Estimates only: a machine-learned model predicted what each named method would give, and no value below is a calculation or measurement. Some random noise has been added.

For a N–Pd defect pair (N_Si–Pd_Si) in Si-I, the ML-predicted HSE06 hybrid DFT binding energy (positive if bound) for neutral defects is 2.20 eV.
The predicted dopant segregation energy (best interface site relative to the semiconductor interior, negative if the interface is preferred) for the Sr/Ge(111) heterointerface hosting a single O interstitial (remark: an idealized interface), using ML-predicted r2SCAN meta-GGA, is -2.7 eV.
If ML-predicted HSE06 hybrid DFT is used for interstitial C next to interstitial Nb in diamond cubic Si (Fd-3m), the resulting complex binding energy for neutral pair from neutral constituents (positive if bound) is about 1.93 eV.
For an extra Ta atom between lattice sites held at a complex of one vacancy and two Sb on adjoining lattice sites in diamond cubic Si (Fd-3m), the interstitial trapping energy (energy before capture minus energy after, neutral charge states throughout) expected from ML-predicted HSE06 hybrid DFT is 2.8 eV.
We report the ML-predicted r2SCAN meta-GGA impurity-modified work of separation for a film of Ti(0001) on WC-terminated ζ-Fe2N-type W$_2$C(110) with 8.8 F atoms per square nanometre at the interface (remark: not checked against measurements) as 3.1 J m-2.
Here the relaxed separation work for the Co(0001)/HfO$_2$(001) (tetragonal zirconia type) interface with 0.17 ML of N (remark: this method failed a lab check: a work of adhesion's change between two substrates) is given by ML-predicted r2SCAN+rVV10 as 1.2 J m-2.
For N on O's site next to interstitial Nb in rutile SnO2 (P42/mnm), we find the ML-predicted HSE06 hybrid DFT E_b (neutral pair from neutral constituents, positive = bound) to be 3.46 eV.
The short answer is that the ML-predicted r2SCAN meta-GGA bulk-to-interface transfer energy (dopant energy at the best interface site minus that in the semiconductor) for interstitial Nb at an interface site in the Tl/Ge(110) stack (remark: an idealized interface) is -2.09 eV.
When interstitial Co next to interstitial F in zinc-blende SiGe (F-43m, an ordered alloy) is treated with ML-predicted HSE06 hybrid DFT, the binding energy E_b (positive if bound) for neutral defects is 1.0 eV.
The ML-predicted HSE06 hybrid DFT data give the binding energy E_b (> 0 is attractive) for neutral pair from neutral constituents for Be on Si's site next to Sr on Si's site in diamond cubic Si (Fd-3m) as 2.24 eV.
The Eb (neutral pair from neutral constituents, positive = bound) obtained with ML-predicted HSE06 hybrid DFT for substitutional niobium on the tungsten site next to substitutional nickel on the tungsten site in 2H-WSe2 is about 0.1 eV.
Applied to V-terminated cubic perovskite-type SrVO$_3$(001) coated with Au(111), with 8.0 atoms/nm² of Mn at the boundary (remark: this method has passed no lab check, and failed one on pairs that react), ML-predicted r2SCAN+rVV10 gives the relaxed film-substrate work of separation as about 2.51 J m-2.
For the Au(001)-on-rutile-type IrO$_2$(100) interface carrying O at an areal density of 10.6 nm^-2 (remark: this method has passed no lab check, and failed one on pairs that react), the work of separation expected from ML-predicted r2SCAN+rVV10 is about 1.8 J m-2.
Question: For an extra Ti atom between lattice sites at an interface site in the YGe/SiGe(110) stack (remark: an idealized interface), what is the interfacial segregation energy in ML-predicted r2SCAN meta-GGA? Answer: about -1.18 eV.
In the ML-predicted r2SCAN meta-GGA description of interstitial Zr in the interfacial region of Ni$_3$Ge (Cu3Au type)/Si(001) (remark: an idealized interface), the bulk-to-interface segregation energy is -2.9 eV.
